Estimated by a model fitted to DFT

ML-predicted HSE06 gives an interstitial Mn atom next to an interstitial Mn atom in 4H-silicon carbide (remark: shallow levels aren't counted) a transition level above valence band (+3/+2) of 0.17 eV.
surrogate HSE06 predicts that interstitial Co next to interstitial O in monoclinic HfO2 (P21/c) (remark: shallow levels aren't counted) has a transition level above valence band (+1/0) of 2.02 eV.
ML-estimated HSE06 predicts that Mg substituting for La next to a La-site vacancy in hexagonal lanthanum(III) oxide (P-3m1, No. 164) (remark: shallow levels aren't counted) has a transition level above valence band (-1/-2) of 1.21 eV.
surrogate HSE06 gives As on O's site next to Mo on Al's site in alpha-Al2O3 (R-3c) (remark: shallow levels aren't counted) a transition level above valence band (-2/-3) of 7.97 eV.
surrogate HSE06 predicts that Fe on Hf's site next to La on Hf's site in HfSiO4 (I41/amd) (remark: shallow levels aren't counted) has a transition level above valence band (-2/-3) of 4.66 eV.
ML-predicted HSE06 gives Ag on Si's site next to interstitial Si in diamond cubic Si (Fd-3m) (remark: shallow levels aren't counted) a transition level above valence band (0/-1) of 1.04 eV.
ML-estimated HSE06 gives As substituting for W next to a W-site vacancy in 2H-tungsten diselenide (P6_3/mmc, No. 194) (remark: shallow levels aren't counted) a transition level above valence band (0/-1) of 0.39 eV.
surrogate HSE06 gives Hf substituting for Al next to an interstitial Cl atom in wurtzite aluminum nitride (remark: shallow levels aren't counted) a transition level above valence band (+2/+1) of 2.33 eV.
ML-predicted HSE06 predicts that Nb on Zr's site next to Ti on Zr's site in monoclinic ZrO2 (P21/c) (remark: shallow levels aren't counted) has a transition level above valence band (0/-1) of 4 eV.
surrogate HSE06 predicts that F on O's site next to P on O's site in MgO (Fm-3m) (remark: shallow levels aren't counted) has a transition level above valence band (+6/+4) of 0.21 eV.
estimated HSE06 gives Sc substituting for La next to Si substituting for Al in rhombohedral lanthanum aluminum oxide (remark: shallow levels aren't counted) a transition level above valence band (+2/+1) of 0.09 eV.
surrogate HSE06 gives N on O's site next to Re on Hf's site in HfZrO4 (Pc) (an ordered alloy) (remark: shallow levels aren't counted) a transition level above valence band (+1/0) of 3.24 eV.
ML-HSE06 predicts that S substituting for O next to an interstitial Mn atom in beta-gallia (C2/m, No. 12) (remark: shallow levels aren't counted) has a transition level above valence band (+1/0) of 3.6 eV.
ML-estimated HSE06 predicts that C substituting for Ga next to an interstitial Cu atom in wurtzite gallium(III) nitride (P6_3mc, No. 186) (remark: shallow levels aren't counted) has a transition level above valence band (+3/+2) of 0.22 eV.